Estimates, from a fitted model

For each compound: ML-estimated highest phonon frequency [meV]; ML-estimated thermal conductivity k [W/(m K)]; ML-estimated bulk modulus [GPa]; ML-estimated enthalpy of formation from the elements [eV atom⁻¹]; ML-estimated Debye temperature [kelvin]
Ca0.89Eu0.11B6: 162, 22.1, 157, -0.46, 792
NaCa6EuCd3As7: 30.2, 1.37, 49.1, -1.06, 258
Rb0.92Cs0.08SnCl3: 25.6, 0.57, 16.7, -1.59, 160
Yb2H5: 167, 8.6, 52, -0.58, 322
Sr2Mn3Co3WO14: 98.6, 2.20, 123, -2.12, 411
Dy3Sc4Si4: 39.5, 5.0, 82, -0.85, 391
LiAg3S2: 43.0, 0.51, 54, -0.46, 197
La(NbO3)3: 113, 1.69, 150, -3.11, 494
Na2Li5TaI2O11: 97.9, 1.05, 52, -1.88, 361
TbAl0.1As0.9O4: 111, 6.2, 140, -2.78, 439
NbMoGe: 37.8, 11.0, 210, -0.39, 429
H2Ni: 146, 40.3, 144, 0.01, 589
Ta2CuO6: 112, 4.89, 197, -2.59, 435
HAuC2N2: 423, 2.44, 13.3, 0.36, 173
RbTb2HO3: 131, 1.86, 82, -2.84, 329
Cd0.1473Zn0.8347Cr2.006Al0.004O4: 85.0, 7.3, 208, -2.26, 546
Rb2Sr3Ti4As2O17: 116, 1.42, 95, -2.85, 438
Cmcm MgIr0.18Pt0.82O3: 87.0, 8.4, 180, -1.63, 441
BaCaZr2Si3O12: 131, 2.35, 111, -3.48, 514
BaCaY2O5: 80.0, 1.81, 113, -3.58, 434
SBr2O: 122, 1.10, 7.3, -0.46, 122
Mg2Ta2O7: 115, 2.27, 153, -3.09, 477
Ca3MoO6: 96.9, 2.91, 123, -2.94, 505
R3c CoO3Sc: 85.7, 8.2, 209, -2.58, 617
BaBi2O4: 79.5, 1.63, 26.2, -1.80, 184
Cs6Eu3FeAg3Cl20: 35.7, 0.68, 25.9, -2.01, 159
Sr2Yb0.27Ni0.73Te0.91O6: 95.5, 2.41, 140, -2.44, 405
Sc3InI9Cl3: 38.6, 0.72, 14.6, -1.43, 135
Zr0.03Ta0.97: 23.7, 43.5, 197, -0.03, 258
Li3MnVO6: 101, 2.37, 86, -2.31, 561
Bi0.3Ge0.7: 23.9, 8.7, 54, 0.03, 194
P-4c2 KTaI6: 24.2, 0.56, 10.0, -0.79, 88.9